A fitted model's guesses for possibly hypothetical materials

We ran ML-r²SCAN+rVV10 with HSE06 band edges on trigonal La2O2Se(0001) with a half-Heusler ZrCoBi(110) overlayer and found that its valence band offset ΔEv (positive if lower in the substrate) is 1.6 eV.
When CuSeN2(100) [I-42d] with a cubic Xe(111) overlayer, fit 2 is calculated with ML-r²SCAN+rVV10 with HSE06 band edges, the valence band offset ΔEv (positive if lower in the substrate) is -2.6 eV.
We ran ML-r²SCAN+rVV10 with HSE06 band edges on cubic Si(110) with a hexagonal Li3P(10-10) overlayer, fit 2 and found that its valence band offset ΔEv (positive if lower in the substrate) is -0.5 eV.
We ran ML-r²SCAN+rVV10 with HSE06 band edges on Pm-3m KMgF3(110) on Cmcm MgTi2O5(001) and found that its valence band offset ΔEv (positive if lower in the substrate) is -2.9 eV.
We ran ML-r²SCAN+rVV10 with HSE06 band edges on P-4m2 CdZnTe2(100) [zincblende (110)] on P42/mnm GeO2(100) and found that its valence band offset ΔEv (positive if lower in the substrate) is 3.4 eV.
We ran ML-r²SCAN+rVV10 with HSE06 band edges on tetragonal BaSe3(100) with a tetragonal BaZrN2(001) overlayer and found that its valence band offset ΔEv (positive if lower in the substrate) is 1.2 eV.
We ran ML-r²SCAN+rVV10 with HSE06 band edges on orthorhombic GdAlO3(100) with a 4H-CdBr2(0001) [4H polytype] overlayer (remark: 4f levels left out) and found that its valence band offset ΔEv (positive if lower in the substrate) is -0.4 eV.
We ran ML-r²SCAN+rVV10 with HSE06 band edges on rhombohedral AgScO2(0001) with a tetragonal SrWO4(001) overlayer and found that its valence band offset ΔEv (positive if lower in the substrate) is -4.0 eV.